Rough figures, taken from calculations and perturbed at random.

Approximate PBE0 | a substitutional C impurity at the Si site complexed with a substitutional Al impurity at the Si site in low quartz (SiO2) | transition level ε(+1/0) measured from the VBM | 0.59 eV
According to approximate DFT-HSE06, the pair binding energy for neutral pair from neutral constituents (> 0 is attractive) for N at a substitutional site complexed with N at a substitutional site in alpha-Ge equals about 2.62 eV.
For an In vacancy complexed with antisite Zn on the Ga sublattice in indium gallium zinc oxide InGaZnO4 (No. 10, atomically ordered alloy) (remark: Zn_Ga–v_In(0) can rearrange into a lower defect; the host may rearrange around Zn_Ga–v_In(0); Zn_Ga–v_In can rearrange into a lower defect; the host may rearrange around v_In(0)), approximate DFT-HSE06 gives the pair binding energy for neutral pair from neutral constituents (> 0 is attractive) as about 0.94 eV.
The table lists the approximate r2SCAN with HSE06 band edges barrier height ΦBp for the Ti3Pt5/BP(001) metal-semiconductor junction (remark: this method failed its lab check) as about 0.64 eV.
According to approximate r2SCAN+rVV10 with HSE06 band edges, the barrier height ΦBn for a NbAu2(10-11) [P6/mmm]/AlN(10-10) [P63mc] stack (remark: this method failed a lab check: a barrier's change between two metals on one substrate) equals about 2.3 eV.
For the work of separation of a HfW2(110) [Fd-3m]/Cu2GeS3(010) [Cc] junction (remark: this method failed a lab check: work of separation), approximate r2SCAN+rVV10 yields 3.50 J/m^2.
Based on approximate DFT-HSE06, the maximum saddle-point energy of jumps in which the solute moves for Fe migration by the vacancy mechanism in Sc2O3 (Ia-3, bixbyite, on Sc's site, paired with a vacancy of Sc, charge -3, unpaired electrons: 5) is estimated at 1.77 eV.
